Approximate values: calculated results with some random noise added.

Result for a-Ti<sub>0.50</sub>Si<sub>0.50</sub>/Si interface model 5 with B_Si in plane 3 (site 1, 4 Si in the first shell), approximate HSE06 (Ansatz, unrelaxed, spin: True) level, shift of the electron barrier: 0.4 eV.
Within approximate HSE06 (VASP, unrelaxed), the shift of the electron barrier for a-Ti<sub>0.50</sub>Ge<sub>0.50</sub>/Ge interface model 1 with As_Ge in plane 2 (site 2, 4 Ge in the first shell) comes to -0.52 eV.
For the shift of the electron barrier for sulfur incorporated in the film on the Si site surrounded by 6 Ti and 2 Si atoms (site 15) in wide sample 8 of silicon contacted with amorphous Ti<sub>0.50</sub>Si<sub>0.50</sub>, the approximate r²SCAN (VASP, relaxed, force limit: 0.01) value is 0.10 eV.
If approximate r²SCAN (Ansatz, on VASP's structure) is used for B for Si in plane 3 (site 1, with 4 Si as neighbours) at a contact of amorphous Ti0.50Si0.50 on Si, sample 5, the resulting shift of the electron barrier is 0.3 eV.
Approximate HSE06 + spin-orbit coupling shift of the electron barrier for As substituting for Si on the film side of the interface between Si and amorphous Ti<sub>0.50</sub>Si<sub>0.50</sub> (sample 7, site 3, coordinated by 7 Ti and 1 Si): -0.04 eV.
For reference, the approximate HSE06 (VASP, unrelaxed, spin: True) shift of the electron barrier for aluminum replacing silicon at site 1 (surrounded by 1 Ti and 4 Si) in atomic plane 1 of sample 23 of an amorphous Ti<sub>0.50</sub>Si<sub>0.50</sub> contact on silicon is about -0.03 eV.
Evaluating the shift of the electron barrier for aluminum replacing silicon at site 3 (surrounded by 1 Ti and 4 Si) in atomic plane 2 of sample 7 of an amorphous Ti<sub>0.50</sub>Si<sub>0.50</sub> contact on silicon with approximate r²SCAN (Ansatz, on VASP's structure) gives 0.18 eV.
With approximate HSE06 + spin-orbit coupling, the shift of the electron barrier for B for Si in the film (site 1, with 3 Ti and 3 Si as neighbours) at a contact of amorphous Ti0.50Si0.50 on Si, wide sample 6 is 0.00 eV.
Within the approximate r²SCAN (VASP, unrelaxed) approximation, the shift of the electron barrier for the Si<sub>0.5</sub>Ge<sub>0.5</sub>/amorphous Ti<sub>0.50</sub>(Si,Ge)0.50 interface (sample 1) with As in place of Si at site 1 of layer 3 (neighboring atoms: 2 Ge and 2 Si) takes the value about -0.54 eV.
For a system consisting of an amorphous Ti<sub>0.33</sub>(Si,Ge)0.67 contact on Si<sub>0.5</sub>Ge<sub>0.5</sub> (sample 4) with the Ge atom at site 4 of layer 3 (coordinated to 1 Ti, 1 Ge and 3 Si) replaced by Sb, the approximate r²SCAN (VASP, relaxed, force limit: 0.01, k points: 4, spin orbit: False) shift of the electron barrier is -0.37 eV.
In this work, the shift of the electron barrier for the S-on-Ge defect in atomic layer 3 (site 6, next to 1 Ge and 3 Si atoms) of the Si<sub>0.5</sub>Ge<sub>0.5</sub>/amorphous Ti<sub>0.50</sub>(Si,Ge)0.50 junction, wide sample 7 at the approximate HSE06 + spin-orbit coupling level is -0.2 eV.
If approximate r²SCAN (VASP, relaxed, k points: 4, spin orbit: False) is used for a-Ti<sub>0.50</sub>Ge<sub>0.50</sub>/Ge interface model 1 with Sb_Ge in plane 4 (site 1, 4 Ge in the first shell), the resulting shift of the electron barrier is about -0.6 eV.
With the approximate r²SCAN (VASP, unrelaxed) functional, the shift of the electron barrier for gallium replacing silicon at site 2 (surrounded by 1 Ti and 4 Si) in atomic plane 2 of sample 7 of an amorphous Ti<sub>0.50</sub>Si<sub>0.50</sub> contact on silicon works out to about 0.30 eV.
The approximate r²SCAN (Ansatz, on VASP's structure) shift of the electron barrier for boron replacing silicon at site 3 (surrounded by 2 Ti and 3 Si) in atomic plane 1 of sample 15 of an amorphous Ti<sub>0.50</sub>Si<sub>0.50</sub> contact on silicon is about -0.16 eV.
